Approximate values from a learned model for real and hypothetical materials (not calculations).

ML-r²SCAN gives MgFe4Te4 [C2] an estimated band-gap energy of 0.4 eV.
ML-HSE06 with spin–orbit coupling predicts that Al0.75Ga0.25P/AlAs0.6875P0.3125 on GaP(001) (remark: this method failed a lab check) has a conduction band discontinuity ΔEc (positive if higher in the second layer) of -0.1 eV.
ML-r²SCAN predicts that La15Dy5Ti4O38 [Pna21] (remark: 4f levels left out) has an estimated band-gap energy of 3.7 eV.
ML-r²SCAN with HSE06 band edges predicts that Rh2Sn on diamond(111) (remark: this method failed a lab check) has an Ec − EF at the interface of 4.2 eV.
ML-r²SCAN with HSE06 band edges predicts that Nb2Se3 on InGaP2(110) (remark: this method failed a lab check) has an Ec − EF at the interface of 1.0 eV.
ML-r²SCAN with HSE06 band edges predicts that TiSe on InP(001) (remark: this method failed a lab check) has an Ec − EF at the interface of 0.4 eV.
ML-HSE06 with spin–orbit coupling predicts that the AlP0.0625Sb0.9375–In0.75Al0.0625Ga0.1875As0.8125Sb0.1875 heterointerface on GaSb(001) (remark: this method failed a lab check) has a conduction band discontinuity ΔEc (positive if higher in the second layer) of -1.2 eV.
ML-HSE06, on the structure from r²SCAN+rVV10 gives AgZn2InSe4 [I-42m] an electronic contribution to the relative permittivity at the HSE06 level of 6.7.